Crystal & Space group & Functional & High-frequency dielectric constant ε∞ \\
\hline
C21H15BrO & Cc & ML-HSE06 & 3.11 \\